ML-r2SCAN with HSE06 band edges predicts that a TiIr/Si (100) stack, with interfacial In (remark: this method failed a lab check) has an n-type Schottky barrier of 0.44 eV.